Surrogate-model predictions

Formula, Space group, Case, Functional, Result
beta-silicon carbide, -, O–F defect pair (O(C)–F(i)), ML-estimated hybrid DFT (HSE06), pairing energy for Fermi level in the middle of the gap (positive if bound) 2.79 eV
2H-molybdenum disulfide, P63/mmc, Re–O defect pair (Re(Mo)–O(i)), ML-predicted hybrid DFT (HSE06), pairing energy for Re(Mo)^+ + O(i)^0 -> (Re(Mo)-O(i))^+ (positive if bound) 0.06 eV
α-Al2O3, R-3c, C on Al's site next to interstitial Li, ML-predicted hybrid DFT (HSE06), pairing energy for C(Al)^+ + Li(i)^+ -> (C(Al)-Li(i))^2+ (positive if bound) 0.51 eV
diamond cubic Si, Fd-3m, N on Si's site next to interstitial Cr, estimated hybrid DFT (HSE06), pairing energy for N(Si)^- + Cr(i)^+ -> (N(Si)-Cr(i))^0 (positive if bound) 1.89 eV
fluorite calcium fluoride, -, C–S defect pair (CF–SF), ML-hybrid DFT (HSE06), pairing energy for C(F)^+ + S(F)^- -> (C(F)-S(F))^0 (positive if bound) 3.49 eV
HfZrO4, Pc, "F on O's site next to Sr on Zr's site, an ordered alloy", estimated hybrid DFT (HSE06), pairing energy for Fermi level at the conduction band minimum (positive if bound) 0.43 eV
wurtzite GaN, P63mc, Nb on Ga's site next to interstitial H, ML-estimated hybrid DFT (HSE06), pairing energy for Fermi level at the conduction band minimum (positive if bound) 0.95 eV
h-boron nitride, P63/mmc, vacancy–K defect pair (v(B)–K(i)), ML-hybrid DFT (HSE06), pairing energy for Fermi level at the valence band maximum (positive if bound) 1.75 eV
wurtzite aluminum nitride, P63mc, Zn–C defect pair (Zn(Al)–C(i)), estimated hybrid DFT (HSE06), pairing energy for Zn(Al)^- + C(i)^2+ -> (Zn(Al)-C(i))^+ (positive if bound) 1.93 eV
monoclinic zirconia, P21/c, Ga–Sb defect pair (GaO–SbZr), estimated hybrid DFT (HSE06), pairing energy for Ga(O)^0 + Sb(Zr)^+ -> (Ga(O)-Sb(Zr))^+ (positive if bound) 1.06 eV
InGaZnO4, P2/m, "Ti on In's site next to W on In's site, an ordered alloy", estimated hybrid DFT (HSE06), pairing energy for Fermi level at the conduction band minimum (positive if bound) -0.22 eV
β-silicon nitride, -, vacancy–Li defect pair (v(N)–Li(i)), ML-hybrid DFT (HSE06), pairing energy for neutral defects (positive if bound) 4.19 eV
bixbyite In2O3, Ia-3, O on In's site next to Sn on In's site, ML-hybrid DFT (HSE06), pairing energy for Fermi level at the conduction band minimum (positive if bound) 0.68 eV
monoclinic gallium oxide, -, B–Zr defect pair (BGa–ZrGa), ML-hybrid DFT (HSE06), pairing energy for Fermi level at the conduction band minimum (positive if bound) 0.19 eV
cubic yttrium oxide, -, Ge–I defect pair (GeY–IO), ML-predicted hybrid DFT (HSE06), pairing energy for Ge(Y)^+ + I(O)^+ -> (Ge(Y)-I(O))^2+ (positive if bound) 0.96 eV
o-hafnium oxide, Pca21, complex formed by La on the Hf site and vanadium at an interstitial site, estimated hybrid DFT (HSE06), pairing energy for La(Hf)^- + vanadium(i)^+ -> (La(Hf)-vanadium(i))^0 (positive if bound) 0.52 eV